- Al8Mn3ZnO16 [P-4m2], (110) face: ML-r²SCAN+U valence band maximum below the vacuum level 5.0 eV
- HfY2Te5 [Pnma], (001) face: ML-r²SCAN+rVV10 valence band maximum below the vacuum level 5.4 eV
- Sr2GeO4 [I-4], (100) surface: ML-r2SCAN valence band maximum below the vacuum level 6.0 eV
- Al3YO6 [Pmc2_1], (010) face: ML-r2SCAN valence band maximum below the vacuum level 6.9 eV
- ZnCs2F4 [Imma], (101) face: ML-r2SCAN valence band maximum below the vacuum level 5.5 eV
- Rb6O2Te [R-3], (01-15) surface: ML-r²SCAN+rVV10 valence band maximum below the vacuum level 2.0 eV
- TiCu3CsSe4 [P2], (110) face: ML-r²SCAN+rVV10 valence band maximum below the vacuum level 4.1 eV
- NaSiO4B [Pnma], (211) face: ML-r2SCAN valence band maximum below the vacuum level 6.3 eV
- Cu4MnSi2GeTe6Se2 [P-1], (1-10) face: ML-r2SCAN valence band maximum below the vacuum level 5.1 eV
- ScKF4 [Pmmn], (001) face: ML-r²SCAN+rVV10 valence band maximum below the vacuum level 7.6 eV
- InSc2Ca3IO14 [Pc], (001) face: ML-r2SCAN valence band maximum below the vacuum level 5.9 eV
- Nb2S3I4 [C2/c], (100) face: ML-r²SCAN+D4 valence band maximum below the vacuum level 5.7 eV